About these data: all values are estimated by a machine-learned model of the named method and are neither calculated nor measured. Some random noise has been added.

ML-estimated r2SCAN predicts the work of separation after relaxation for a film of CoAl(110) on Hf-ended HfB2(0001) (aluminium diboride structure) with 4.7e14 atoms/cm² of B at the interface (remark: not checked against measurements) to be about 4.8 J/m2.
With exchange and correlation described by ML-estimated r2SCAN+rVV10, the work of adhesion (energy per area to part the interface into relaxed surfaces, leaving the impurity where the energy is lower) for the Mg(0001)/B-ended aluminium diboride-type VB2(0001) stack with Cl at an areal density of 5.0 nm^-2 between the layers (remark: this method has passed no lab check, and failed one on pairs that react) is 2.1 J/m².
Checked the ML-estimated r2SCAN segregation energy (minimum dopant energy over interface sites minus its energy within the semiconductor) for an extra vanadium atom between lattice sites located at the Ge(110)/Ni2Si (Co2Si type) boundary (remark: an idealized interface) and got -1.96 eV.
The ML-estimated HSE06 result for the binding energy (cost of moving the two defects far apart, all species neutral) of a single Na atom replacing Zn immediately neighbouring substitutional P on the Te site in zinc-blende ZnTe is 0.6 eV.
The table lists the ML-estimated HSE06 incremental binding energy (separate cluster and interstitial minus the combined complex, all neutral) for an interstitial Cl atom added to the dopant-decorated vacancy AsV in Si as 3.7 eV.
At the ML-estimated r2SCAN level, the separation energy per unit area (after relaxation, impurity kept on the side that minimizes the energy) for the Pt(001)-on-O-ended delafossite-type PdCoO2(0001) interface carrying Mg at an areal density of 7.3 nm^-2 (remark: not checked against measurements) is 2.6 J/m².
Within ML-estimated HSE06, the defect binding energy (pair and separate parts all uncharged, positive means bound) for O occupying one Si site next to the Sb-on-Si substitution in SiGe, ordered as zinc blende (the real alloy is random) comes to about 0.88 eV.
The attachment energy (one extra neutral interstitial joining a neutral cluster, positive if bound) obtained with ML-estimated HSE06 for Cu at an interstitial site trapped by a complex of one vacancy and two Al on adjoining lattice sites in germanium is 2.8 eV.
The ML-estimated r2SCAN number for the segregation energy (negative when the best interface site is more stable than a site inside the semiconductor) of interstitial Mo at the interface of Si(111) with an overlayer of Ti2Ga3 (remark: an idealized interface) is about -2.17 eV.
Question: For the nearest-neighbour configuration of Se occupying one F site and one Re atom in place of a host Ca atom in CaF2 (Fm-3m), what is the pair stabilization energy (energy saved by combining two neutral defects into a neutral complex) in ML-estimated HSE06? Answer: 6.10 eV.
Entry for the Ag-on-Sr substitution in the first coordination shell of an extra O atom between lattice sites in tetragonal SrTiO3: ML-estimated HSE06 defect binding energy (pair and separate parts all uncharged, positive means bound) = about 0.06 eV.
Method: ML-estimated r2SCAN+rVV10; property: separation energy per unit area (after relaxation, impurity kept on the side that minimizes the energy); structure: the Pt(111)-on-HfO2(001) (baddeleyite structure) interface carrying a sheet density of 1.3e15 S atoms per cm² (remark: this method failed a lab check: a work of adhesion's change between two substrates); value: about 0.6 J/m².
According to ML-estimated r2SCAN, the energy of segregation (dopant at the optimal interface site minus dopant in the semiconductor) for one C atom in place of a host Si atom at the buried interface of RhSn2-covered Si(111) (remark: an idealized interface) equals -0.4 eV.
Going by ML-estimated r2SCAN+rVV10, the work of separation (relaxed, with the impurity staying on whichever surface gives the lower energy) for Sb(0001) bonded to B-ended ScB2(11-21) (aluminium diboride structure) with 7.6 F atoms per square nanometre in between (remark: this method has passed no lab check, and failed one on pairs that react) should be about 0.5 J/m2.
The ML-estimated r2SCAN data give the segregation energy (dopant energy at the best interface site minus that inside the semiconductor) for interstitial Hf at the boundary between Si(001) and a film of AuSn (remark: an idealized interface) as -2.3 eV.
Modelling the defect in Ge (Fd-3m) made by adding an interstitial Ag atom to a cluster of three C substituted next to a vacancy (remark: all defects neutral) with ML-estimated HSE06, one finds that the stepwise interstitial binding energy is 4.2 eV.
If you need the relaxed work of separation for an interface holding F at an areal density of 7.9 nm^-2 between TiN(001) and B-type pentoxide-type Nb2O5(111) (remark: this method failed a lab check: a work of adhesion's change between two substrates), ML-estimated r2SCAN+rVV10 gives 0.9 J/m2.
The entry for the nearest-neighbour pair of a vacancy left by a missing Ge atom and C at a site normally held by O in rutile GeO2 (remark: all defects neutral) records the ML-estimated HSE06 pairwise binding energy as about 5.7 eV.
